# Approximate values from a learned model (not simulated directly)

1. Pd₅Sc [I4̄2m]: ML-r2SCAN (remark: without LO-TO splitting) maximum zone-center phonon frequency (no LO-TO splitting) 245 cm-1
2. CO₆SrW [P312]: ML-r2SCAN estimated band-gap energy 3.3 eV
3. R-3m KErTe2(10-14) on P63mc AlN(11-20): ML-r2SCAN+rVV10 with HSE06 band edges (remark: 4f levels left out) valence band offset Ev(KErTe₂) − Ev(AlN) 2.1 eV
4. N-terminated diamond(001) contacted by Nb₂Se: ML-r2SCAN interface energy per unit area 2.5 J/m²
5. Ba₂H₄LiO₂Y [I4/mmm], (112) facet: ML-r2SCAN specific surface energy 0.6 J/m²
6. AlGaAs₂(001) contacted by YCu₂: ML-r2SCAN interface energy per unit area -0.7 J/m²
7. Bi₂S₅Zr [Pnma], (110) facet: ML-r2SCAN specific surface energy 0.3 J/m²
8. monolayer BiOBr on Cu(110): ML-r2SCAN+rVV10 work of adhesion W_adh for rigid separation 0.5 J/m²
9. SrBi [C2/m]: ML-r2SCAN+rVV10 plasma energy ħω_p 1.6 eV
10. orthorhombic ScAlN₂(010) [wurtzite (10-10)]/cubic SiC₂N₄(110) heterostructure, coincidence cell 2: ML-r2SCAN+rVV10 with HSE06 band edges valence band offset Ev(ScAlN₂) − Ev(SiC₂N₄) 1.2 eV
11. β-Al1.25Ga0.75O3/β-Al0.75Ga1.25O3 on β-Al1.25In0.25Ga0.5O3(−201): an ML model of a dielectric-dependent hybrid+SOC (remark: this method failed a lab check) valence band offset Ev(β-Al₁.₂₅Ga₀.₇₅O₃) − Ev(β-Al₀.₇₅Ga₁.₂₅O₃) -0.2 eV
12. olivine-type GeMg₂S₄, (110) facet, from the bulk band edges: ML-r2SCAN+rVV10 ionisation energy 7.2 eV
13. Ga₄P₆Se₁₈ [C2], P_Se + Se_P antisite pair, charge: 0: ML-r2SCAN+rVV10 antisite pair formation energy (nearby sites) 2.0 eV
14. Ag₂S₆Sb₂Se₉Si₅ [P1̄]: ML-r2SCAN ΔHf -0.5 eV atom⁻¹
15. amorphous Ti79La12Nb9 oxide: ML-r2SCAN+rVV10 (remark: a learned potential made the glass) energy of formation -3.3 eV atom⁻¹
16. Na(110) on a Ga₂O₃(0001) (corundum type) substrate: ML-r2SCAN+rVV10 (remark: this method failed a lab check) work of separation 1.5 J/m²
17. BaAcGaRuO6 [F-43m]: ML-r2SCANh low-frequency dielectric constant 28
18. AgHgInTe3 [C2221], (100) surface: ML-r2SCAN specific surface energy 0.2 J/m²
19. a-Si₃₂Ge₁₂Te₄₀S₁₆: ML-r2SCAN+rVV10 (remark: a learned potential made the glass) density ρ 3.9 g/cc
20. Bi₂MoO₆ [I4₁/acd], (116) facet: ML-r2SCAN+rVV10 ionisation energy 6.7 eV
21. InGaAs₂(001) contacted by Nb₂AlC: ML-r2SCAN interface energy per unit area 0.4 J/m²
22. Au₃GaMg₄ [P4/mmm], (112) facet: ML-r2SCAN vacuum work function 4.0 eV
23. LiGeSeS [C2/m]: ML-HSE06 ΔHf -0.7 eV atom⁻¹
24. Ti(0001) on an antifluorite-type Na₂O(111) substrate: ML-r2SCAN+rVV10 with HSE06 band edges Schottky barrier to the conduction band 2.1 eV